zinc oxide (000-1) covered by ZrNi₃ was studied in ML-r²SCAN with HSE06 band edges (remark: this method failed a lab check), where its electron barrier height equals 0.14 eV.

6H-SiC(0001) covered by VRh₃ was studied in ML-r²SCAN with HSE06 band edges (remark: this method failed a lab check), where its electron barrier height equals 1.55 eV.